Output of a DFT surrogate for materials that may not exist:

ML-r2SCAN+rVV10 run on Bi7WP8Se24 (Cc) finished: shear modulus = 13.8 GPa
ML-DFT (r2SCAN) run on Fe4GaB4 (Immm), (100) surface finished: work function = 4.68 eV
ML-DFT (r2SCAN) run on GaTa–amorphous Al2O3 interface, interfacial oxygen 2 nm⁻² (remark: a learned potential made the glass; this method failed a lab check) finished: effective work function (EWF) = 4.41 eV
ML-DFT (r2SCAN) run on BaBe2N2 (I4/mcm, tetragonal), (310) facet finished: surface energy per unit area = 0.94 J/m2
ML-r2SCAN with HSE06's shift run on a-Te0.71Ge0.21Sn0.08 (remark: a learned potential made the glass; this method failed a lab check) finished: estimated optical band gap (Tauc) = 0.39 eV
ML-r2SCAN+rVV10 with HSE06 band edges run on Mo(110) coating on Hf-terminated orthorhombic perovskite-type SrHfO3(101) finished: ΦBn = 2.08 eV
ML-DFT (r2SCAN) run on Hf6TcPb2 (P-62m, hexagonal) finished: bare plasma frequency ωpl = 2.77 eV
ML-r2SCAN+rVV10 run on Zn8Fe16Co2Pd (Imm2) finished: formation energy = 0.02 eV per atom
ML-hybrid DFT (HSE06) run on Mg2P2O7 (C2/m, monoclinic), H_i center (remark: further charges may be stable) finished: (0/+) charge transition level above the VBM = 4.60 eV
ML-DFT (r2SCAN) run on Al (P63/mmc, hexagonal), dilute Ru impurity finished: solution energy E_sol (elemental solute reference) = -1.83 eV
ML-r2SCAN+rVV10 run on B4H6Cl4N2Te (P-1) finished: bulk modulus B = 11.5 GPa
ML-r2SCAN+rVV10 run on Os(0001) coating on rock salt-type NaCl(001) (remark: this method failed a lab check) finished: work of interfacial separation per unit area = 0.45 J/m2
ML-r2SCAN with HSE06 band edges run on CsAg2BiS3 (P21/c, monoclinic), vanadium replacing Ag (remark: further charges may be stable) finished: acceptor ionization energy (−/0) = 1.64 eV
ML-r2SCAN+rVV10 run on Sr(001) coating on anti-anatase-type Mo2N(001) (remark: this method failed a lab check) finished: work of interfacial separation per unit area = 1.62 J/m2
ML-r2SCAN+rVV10 with HSE06 band edges run on PtC2SO (R-3m), C vacancy (remark: further charges may be stable) finished: acceptor ionization energy (−/0) = 1.27 eV
ML-DFT (r2SCAN) run on Rb4BaHf6Te15 (R-3m, rhombohedral) finished: electronic dielectric permittivity εel (r2SCAN meta-GGA) = 8.8